a-S-K-Se (28 at.% K and 8 at.% Se, balance S) | ML-r2SCAN with HSE06's shift (remark: a learned potential made the glass; this method failed a lab check) | estimated Tauc gap: 2.39 eV
amorphous tellurium boron oxide (Te0.75B0.25O1.875) | ML-r2SCAN with HSE06's shift (remark: a learned potential made the glass; this method failed a lab check) | estimated Tauc gap: 3.63 eV
a-Te-Se-Si-Ge (12 at.% Se, 10 at.% Si and 9 at.% Ge, balance Te) | ML-r2SCAN with HSE06's shift (remark: a learned potential made the glass; this method failed a lab check) | estimated Tauc gap: 0.73 eV
amorphous As34Ge18Te48 | ML-r2SCAN with HSE06's shift (remark: a learned potential made the glass; this method failed a lab check) | estimated Tauc gap: 0.68 eV
a-S-Al (11 at.% Al, balance S) | ML-r2SCAN with HSE06's shift (remark: a learned potential made the glass; this method failed a lab check) | estimated Tauc gap: 2.31 eV
a-Se-As-Ni-P (26 at.% As, 23 at.% Ni and 14 at.% P, balance Se) | ML-r2SCAN with HSE06's shift (remark: a learned potential made the glass; this method failed a lab check) | estimated Tauc gap: 1.45 eV
amorphous Si74B14Al12 oxide | ML-r2SCAN with HSE06's shift (remark: a learned potential made the glass; this method failed a lab check) | estimated Tauc gap: 7.53 eV
amorphous lanthanum hafnium oxide (La0.65Hf0.35O1.675) | ML-r2SCAN with HSE06's shift (remark: a learned potential made the glass; this method failed a lab check) | estimated Tauc gap: 5.26 eV
a-S-Ge-Si-Te (22 at.% Ge, 18 at.% Si and 18 at.% Te, balance S) | ML-r2SCAN with HSE06's shift (remark: a learned potential made the glass; this method failed a lab check) | estimated Tauc gap: 1.24 eV
a-Se-Bi-Sb-Al (26 at.% Bi, 20 at.% Sb and 4 at.% Al, balance Se) | ML-r2SCAN with HSE06's shift (remark: a learned potential made the glass; this method failed a lab check) | estimated Tauc gap: 1.10 eV
amorphous hafnium boron tantalum oxide (Hf0.48B0.43Ta0.09O1.83) | ML-r2SCAN with HSE06's shift (remark: a learned potential made the glass; this method failed a lab check) | estimated Tauc gap: 5.32 eV
a-GaAlON (41 at.% Ga, 1.7 at.% Al, 43.5 at.% O and 13.7 at.% N) | ML-r2SCAN with HSE06's shift (remark: a learned potential made the glass; this method failed a lab check) | estimated Tauc gap: 2.97 eV